HgHSO4 shows an ML-estimated bulk modulus of around 58 GPa. Ba3Co2O6 shows an ML-estimated bulk modulus of around 108 GPa. Fe0.11Zn0.89S shows an ML-estimated bulk modulus of around 82 GPa. Re3I shows an ML-estimated bulk modulus of around 58 GPa. Co0.9Fe0.1O shows an ML-estimated bulk modulus of around 181 GPa. PH2 shows an ML-estimated bulk modulus of around 9.2 GPa. Se2Ga2O shows an ML-estimated bulk modulus of around 47.1 GPa. AlN0.95P0.05 shows an ML-estimated bulk modulus of around 192 GPa.